Learned estimates of DFT results for real and hypothetical materials (not calculations):

ML-DFT-HSE06 predicts that CaTi<sub>3</sub>Se<sub>2</sub>N<sub>4</sub> in Amm2 has a predicted band-gap energy of 0.11 eV.

ML-DFT-HSE06 predicts that CaZnMo<sub>2</sub>N<sub>4</sub> in P2/c has a predicted band-gap energy of 0.90 eV.

ML-DFT-HSE06 gives BaYAl<sub>2</sub>O<sub>4</sub>F<sub>3</sub> in P6<sub>3</sub>/m a predicted band-gap energy of 7.10 eV.

ML-DFT-HSE06 predicts that Ba<sub>3</sub>Y<sub>3</sub>CoOsO<sub>11</sub> in P2<sub>1</sub> has a predicted band-gap energy of 1.98 eV.

ML-DFT-HSE06 predicts that TiSb6MoO20 in Pm has a predicted band-gap energy of 2.86 eV.

ML-DFT-HSE06 gives NiGeSe<sub>4</sub> in P2/m a predicted band-gap energy of 0.00 eV.

ML-DFT-HSE06 gives Sr<sub>5</sub>MnGe<sub>5</sub>N<sub>11</sub> in Pc a predicted band-gap energy of 2.26 eV.

ML-HSE06 with spin-orbit coupling gives Nb3Bi5Se7 in Cm a predicted band-gap energy of 0.00 eV.

ML-DFT-HSE06 predicts that BaMnIrO<sub>6</sub> in P312 has a predicted band-gap energy of 1.78 eV.

ML-DFT-HSE06 gives GdCrO<sub>4</sub>Br in P-1 a predicted band-gap energy of 1.89 eV.

ML-DFT-HSE06 gives Tl2CaPuSe4 in P2/m a predicted band-gap energy of 0.58 eV.

ML-HSE06+D3 predicts that KYSe<sub>2</sub> in P-3m1 has a predicted band-gap energy of 2.70 eV.